Properties predicted by machine learning for real and hypothetical materials (not calculations).

[ML-r²SCAN+U+rVV10] Cs2PuI5Cl (Cm): mh = 1.7 mₑ
[ML-r²SCAN+rVV10] trigonal Cs3AcSb2O6 (P-3m1): mh = 1.5 mₑ
[ML-r²SCAN+U] TiVF5 (Immm): mh = 9 mₑ
[ML-r²SCAN] orthorhombic BaK2TiO4 (I222): mh = 4 mₑ
[ML-r²SCAN] rhombohedral SrMgSnF6 (R3): mh = 4 mₑ
[ML-r²SCAN] monoclinic Sr3BeSe2O2 (P21/m): mh = 1.0 mₑ
[ML-r²SCAN+rVV10] trigonal La2CBr2 (P-3m1): mh = 2.3 mₑ
[ML-r²SCAN] triclinic CaCuMgF6 (P1): mh = 35 mₑ
[ML-r²SCAN+rVV10] Tl3Re2NBr10 (I4/mmm): mh = 3.0 mₑ
[ML-r²SCAN] monoclinic NaPdNF8 (C2/c): mh = 21 mₑ
[ML-r²SCAN+rVV10] orthorhombic Sc3Al2Zn5In5Se15 (Cmcm): mh = 0.7 mₑ
[ML-r²SCAN+rVV10] C2H8Sn3O10S2 (P21/c): mh = 3 mₑ